Estimates from a network trained on simulations for possibly hypothetical materials (not calculations):

- MnBeCu2Te4 in I-42m: ML-r²SCAN+rVV10 volume 25.2 Å³/atom
- Sc4AlO8 in Cm: ML-r²SCAN+U volume 11.4 Å³/atom
- Ga5As4N in R3m: ML-r²SCAN+rVV10 volume 20.1 Å³/atom
- Cr5La9CaC5S30 in P1: ML-r²SCAN+U volume 21.1 Å³/atom
- Cu2Sc6O in C2/m: ML-r2SCAN volume 18.0 Å³/atom
- Sr5AgGeMoN2 in Imm2: ML-r²SCAN+rVV10 volume 26.1 Å³/atom
- Ir6SrP4 in P-6m2: ML-r2SCAN volume 15.0 Å³/atom
- Ti11W3 in P21/m: ML-r²SCAN+rVV10 volume 16.7 Å³/atom